These calculated values have been blurred a little, so none is exact.

[approximate HSE06+SOC] The hole barrier from the first layer into the second for the interface of GaAs0.625P0.125Sb0.25 with Al0.125Ga0.875P0.5Sb0.5 grown on GaAs(110) is -0.05 eV.
The partition energy (inside AlAs less inside GaAs) that approximate r2SCAN meta-GGA assigns to an interstitial hydrogen atom at the interface of AlAs grown on (001)-oriented GaAs (1.56×10¹⁴ per cm²) (remark: a nearly equal site gives another shift) is -0.19 eV.
For HfSiS(001) on a Nb3Au(100) substrate, the work of separation expected from approximate r²SCAN+rVV10 is about 2.1 J/m².
If you need the electron barrier from the first layer into the second for ZnS0.4375Te0.5625/Al0.875Ga0.125P0.5625Sb0.4375 on InP(110) (remark: this method failed a lab check: barrier for electrons), approximate HSE06+SOC gives about 0.0 eV.
The approximate r2SCAN meta-GGA data give the vacancy formation energy for vacancy-assisted diffusion of substitutional chromium on copper sites in Cu as about 0.80 eV.
